# Neural-network predictions (not first-principles results)

Ba2LuCuO4 in P4/mmm, no. 123 by ML-HSE06, on the structure from r²SCAN -> high-frequency dielectric constant ε∞ 3.97
amorphous Ga28As28Li14Se30 by ML-r²SCAN+rVV10 (remark: a learned potential made the glass) -> density 4.67 g/cm^3
Yb2Si2In in P4/mbm, no. 127 by ML-r²SCAN -> estimated VBM–CBM gap 0.00 eV
BaMoON2 in Pna21, no. 33 by ML-r²SCANh -> high-frequency dielectric constant ε∞ 6.73
Na3Cr2TiS6 in C2/m, neutral S vacancy, S-rich by ML-r²SCAN+rVV10 -> formation energy 3.56 eV
InGaSb (In content 50%)/Al0.6875Ga0.3125As0.4375Sb0.5625 heterojunction, pseudomorphic on GaSb(001) by ML-HSE06 + SOC (remark: this method failed a lab check) -> valence-band offset (first layer minus the second layer) 0.57 eV
In0.8125Ga0.1875As0.8125Sb0.1875/InAlAs (In content 81.25%) heterojunction, pseudomorphic on InP(110) by ML-HSE06 + SOC (remark: this method failed a lab check) -> conduction-band offset (second layer minus the first layer) 0.16 eV
La0.5Bi0.5Al0.25Sc0.75O3/Sr0.5Pb0.5HfO3 heterojunction, pseudomorphic on Sr0.5Pb0.5HfO3(001) by an ML model of a dielectric-dependent hybrid + SOC (remark: this method failed a lab check) -> valence-band offset (first layer minus the second layer) -0.16 eV
SiO2/HfO2 (amorphous, oxide dipole layer with Ge/Pb = 75/25) by ML-r²SCAN (remark: a learned potential made the glass; this method failed a lab check; the HfO2 is largely crystalline) -> Vth change -0.412 V
Nb2MoSi2(211) slab in P4/mbm, no. 127 by ML-r²SCAN -> electron work function 4.34 eV
TiVZn in Amm2 by ML-r²SCAN -> ħω_p 1.78 eV
alpha-Cr, silver dissolved at low concentration by ML-r²SCAN -> enthalpy of solution from the pure element 1.91 eV